| Crystal | Symmetry | Case | Theory | Remark | Result |
|---|---|---|---|---|---|
| interface of In0.25Al0.0625Ga0.6875As with Si1−xGex (x = 0.8125) (substrate: GaAs0.1875P0.8125(001)) | - | - | ML-HSE06 + spin-orbit coupling | this method failed a lab check | conduction band offset of Si0.1875Ge0.8125 with respect to In0.25Al0.0625Ga0.6875As 0.01 eV |
| Mg4Ta2Al5B4Rh5 | P4/mbm | - | ML-DFT (r2SCAN) | - | formation enthalpy -0.60 eV per atom |
| a-HfO2-Ta2O5-GeO2-TiO2 (molar ratio 39.3:19:22.6:19) | - | - | ML-r2SCAN+rVV10 | a learned potential made the glass | elastic modulus 102 GPa |
| ScGa | Fm-3m | - | an ML model of the bands' velocities (r2SCAN, with PBEsol's spin-orbit correction) | - | plasma energy ħω_p (r2SCAN) 3.87 eV |
| K2GeO4 | P2_1/c | - | ML-r2SCAN+U | without LO-TO splitting | highest-frequency Γ mode without LO–TO splitting 932 cm^-1 |
| BaSnOF4 | Pbcm | at 300 K | ML-DFT (r2SCAN) | - | κ_lat without phonon-isotope scattering 1.57 W m-1 K-1 |
| Cu24BiAl7S32 | Cmm2 | - | ML-DFT (r2SCAN) | - | estimated band gap 0.00 eV |
| monolayer BiOCl/W(111) interface | - | - | ML-r2SCAN+rVV10 with HSE06 band edges | this method failed a lab check | φBn -0.55 eV |